Estimates, from a fitted model

Columns: ML-estimated volume per atom [Å³]; ML-estimated Debye characteristic temperature [K]; ML-estimated heat conductivity [W/m·K]
CuFeO5SmSr | 12.4 412 4.03
As2Rh3 | 14.8 305 10.2
SrTe0.02H2Se1.98O6 | 13.7 280 1.38
TlI0.1As1.9O6 | 13.6 323 3.65
H4MoO6Rb2 [Pbca, #61] | 14.6 223 1.06
GdB3Cl12 | 26 185 1.28
BrGaO | 21 230 4.62
Ca2Tm2Ti2Cu2O11 | 11.4 477 2.31